Surrogate-model predictions

Task: estimate the ML-estimated HSE06 hybrid DFT result for Mg on the Hf site adjacent to the vanadium interstitial in monoclinic HfO2.
Answer: binding energy E_b for neutral pair from neutral constituents (> 0 is attractive) 6.48 eV

Task: estimate the ML-HSE06 hybrid DFT result for Na_Ga–V_Zn in indium gallium zinc oxide InGaZnO4 in #10 (an ordered alloy).
Answer: binding energy E_b for n-type limit, E_F = E_c (> 0 is attractive) -1.26 eV

Task: estimate the surrogate HSE06 hybrid DFT result for S_O–Mn_i in sapphire (Al2O3).
Answer: binding energy E_b for S_O^{×} + Mn_i′ -> (S_O–Mn_i)′ (> 0 is attractive) 0.49 eV

Task: estimate the ML-estimated HSE06 hybrid DFT result for B_Ga–Sr_Ga in gallium nitride GaN.
Answer: binding energy E_b for B_Ga^{×} + Sr_Ga^{×} -> (B_Ga–Sr_Ga)^{×} (> 0 is attractive) 1.02 eV